| Compound | Theory | Remark | Total dielectric constant (electronic + ionic) |
|---|---|---|---|
| melt-quenched amorphous zirconium tin silicon oxide (Sn/(Zr+Sn+Si) = 0.13, Si/(Zr+Sn+Si) = 0.06) | ML-r²SCAN | a learned potential made the glass | 20.9 |
| amorphous Si50Zr33Mo17 oxide | ML-r²SCAN | a learned potential made the glass | 8.9 |
| melt-quenched amorphous Sn₀.₄La₀.₃₈Ge₀.₂₂Ox | ML-r²SCAN | a learned potential made the glass | 16.5 |
| melt-quenched amorphous Si₀.₆₈B₀.₂₅Li₀.₀₇Ox | ML-r²SCAN | a learned potential made the glass | 3.99 |
| melt-quenched amorphous Si₀.₄₇N₀.₃₇Nb₀.₀₉B₀.₀₇ (2.613 g/cc) | ML-r²SCAN | a learned potential made the glass | 13.3 |
| melt-quenched amorphous Hf₀.₆₅Si₀.₁₉Nb₀.₁₆Ox | ML-r²SCAN | a learned potential made the glass | 15.5 |
| melt-quenched amorphous SiGeOx (Si:Ge = 60:40) | ML-r²SCAN | a learned potential made the glass | 4.42 |
| amorphous K83Ba17 oxide | ML-r²SCAN | a learned potential made the glass | 12.0 |
| melt-quenched amorphous lithium oxynitride (LiO₀.₀₅₃N₀.₂₉₈) | ML-r²SCAN | a learned potential made the glass | 10.2 |
| melt-quenched amorphous Hf₀.₆₂Al₀.₂₉Sc₀.₀₉Ox | ML-r²SCAN | a learned potential made the glass | 16.4 |
| melt-quenched amorphous P₀.₆₇Zr₀.₃₃Ox | ML-r²SCAN | a learned potential made the glass | 8.1 |
| melt-quenched amorphous Al₀.₅Ta₀.₂₃Zr₀.₂₂Si₀.₀₅Ox | ML-r²SCAN | a learned potential made the glass | 13.5 |
| amorphous As24Te17S59 | ML-r²SCAN | a learned potential made the glass | 11.4 |
| melt-quenched amorphous Se₀.₆₉Ga₀.₁₉In₀.₁₂ | ML-r²SCAN | a learned potential made the glass | 14.0 |
| melt-quenched amorphous Zn₀.₃₆In₀.₃₃La₀.₃₁Ox | ML-r²SCAN | a learned potential made the glass | 18.3 |
| melt-quenched amorphous B₀.₄₆Hf₀.₃₈Al₀.₁₆Ox | ML-r²SCAN | a learned potential made the glass | 9.8 |
| melt-quenched amorphous Mn₀.₅₉Ca₀.₂₃Te₀.₁₈ | ML-r²SCAN | a learned potential made the glass | 15.1 |
| amorphous Ir85Al6Ga5B4 oxide | ML-r²SCAN | a learned potential made the glass | 13.3 |
| melt-quenched amorphous Zr₀.₄₈Al₀.₃₈Li₀.₁₄Ox | ML-r²SCAN | a learned potential made the glass | 16.1 |
| melt-quenched amorphous silicon titanium oxide (Ti/(Si+Ti) = 0.14) | ML-r²SCAN | a learned potential made the glass | 4.53 |
| melt-quenched amorphous S₀.₆₉As₀.₂Ga₀.₀₈Ge₀.₀₃ | ML-r²SCAN | a learned potential made the glass | 8.2 |
| melt-quenched amorphous Ti₀.₈₃Ba₀.₁₇Ox | ML-r²SCAN | a learned potential made the glass | 26.0 |
| melt-quenched amorphous Sn₀.₅Mg₀.₄₄Ga₀.₀₆Ox | ML-r²SCAN | a learned potential made the glass | 13.0 |
| melt-quenched amorphous S₀.₄₄Se₀.₃₉As₀.₁₇ | ML-r²SCAN | a learned potential made the glass | 7.39 |